Learned estimates of DFT results for materials that may not exist (not calculations).

- Ba3SrY2Co2O10 in Imm2: ML-r2SCAN+U formation energy -2.81 eV per atom
- Pa2AlC2 in P4/nmm: ML-r2SCAN meta-GGA formation energy -0.44 eV per atom
- Pd5Pt4Al4 in I4/m: ML-r2SCAN meta-GGA formation energy -0.80 eV per atom
- Hf2TiTe6 in P-3m1: ML-r2SCAN+D4 formation energy -0.93 eV per atom
- In16Bi16Sb4As4P23N in I-42m: ML-r2SCANh formation energy -0.11 eV per atom
- Al5CuTeSe7 in P-42m: ML-r2SCAN meta-GGA formation energy -0.85 eV per atom
- MnCrSe2 in C2/m: ML-r2SCAN+rVV10 formation energy -0.80 eV per atom
- Y2RhSb in P21/m: ML-r2SCAN meta-GGA formation energy -1.05 eV per atom
- RbCd17Hg17AlSe36 in P1: ML-HSEsol formation energy -0.52 eV per atom
- Mn8Nb8Ga7IrRh8 in F-43m: ML-r2SCAN meta-GGA formation energy -0.48 eV per atom
- KTe8O14 in I-4m2: ML-r2SCAN meta-GGA formation energy -0.99 eV per atom
- Rb3As4Tl4 in I-43m: ML-r2SCAN+rVV10 formation energy -0.27 eV per atom
- SrYAgS3 in Cmcm: ML-HSE06 hybrid DFT formation energy -1.79 eV per atom
- Ca3MgTi6O12(O2) in R3m: ML-HSE06 hybrid DFT formation energy -3.13 eV per atom
- USb2 in Pm-3n: ML-r2SCAN meta-GGA formation energy -0.49 eV per atom
- La2Y2Mg3Cu3 in P3m1: ML-r2SCAN+rVV10 formation energy -0.11 eV per atom
- TiVAg2 in C2/m: ML-r2SCAN meta-GGA formation energy 0.03 eV per atom
- CsAgTiAs2O6 in Cm: ML-r2SCAN+U formation energy -1.88 eV per atom
- ZrAl8CoPd3 in P4/mmm: ML-r2SCAN meta-GGA formation energy -0.66 eV per atom
- Ba3Po2Te in P-3m1: ML-r2SCAN+rVV10 formation energy -1.97 eV per atom
- Ca2LaCu9 in R-3m: ML-r2SCAN meta-GGA formation energy -0.10 eV per atom
- Lu2O2Se in P63/mmc: ML-r2SCAN+rVV10 formation energy -3.42 eV per atom
- PrLi2Cl5 in Pnma: ML-r2SCAN+rVV10 formation energy -2.42 eV per atom
- CaYZnSi3Ir4 in P-1: ML-r2SCAN meta-GGA formation energy -0.92 eV per atom